# Learned estimates of DFT results for known or invented materials (not simulated directly)

ML-DFT (r2SCAN) run on Mo dissolved in Al at 850 K finished: free energy of segregation to grain boundaries = -0.33 eV
ML-DFT (r2SCAN) run on Pd dissolved in Mo at 550 K finished: free energy of segregation to grain boundaries = -1.18 eV
ML-DFT (r2SCAN) run on In in Ni at 800 K finished: free energy of segregation to grain boundaries = -0.73 eV
ML-DFT (r2SCAN) run on Tc dissolved in Mo at 500 K finished: free energy of segregation to grain boundaries = -0.40 eV
ML-DFT (r2SCAN) run on N in Pt at 700 K finished: free energy of segregation to grain boundaries = -0.35 eV
ML-DFT (r2SCAN) run on Ti dissolved in Cu at 450 K finished: free energy of segregation to grain boundaries = -0.46 eV
ML-DFT (r2SCAN) run on Mo in Co at 800 K finished: free energy of segregation to grain boundaries = -0.28 eV
ML-DFT (r2SCAN) run on Ru dissolved in Ta at 850 K finished: free energy of segregation to grain boundaries = -0.43 eV
ML-DFT (r2SCAN) run on V in hcp Co at 700 K finished: free energy of segregation to grain boundaries = -0.16 eV
ML-DFT (r2SCAN) run on Sr dissolved in Ir at 550 K finished: free energy of segregation to grain boundaries = -2.29 eV
ML-DFT (r2SCAN) run on Te dissolved in Al at 800 K finished: free energy of segregation to grain boundaries = -1.07 eV
ML-DFT (r2SCAN) run on Na in Al at 450 K finished: free energy of segregation to grain boundaries = -0.84 eV
ML-DFT (r2SCAN) run on Mn in Rh at 900 K finished: free energy of segregation to grain boundaries = -0.12 eV
ML-DFT (r2SCAN) run on Te dissolved in Al at 900 K finished: free energy of segregation to grain boundaries = -1.07 eV
ML-DFT (r2SCAN) run on Nb dissolved in Au at 550 K finished: free energy of segregation to grain boundaries = -0.20 eV
ML-DFT (r2SCAN) run on Y dissolved in Ru at 750 K finished: free energy of segregation to grain boundaries = -1.10 eV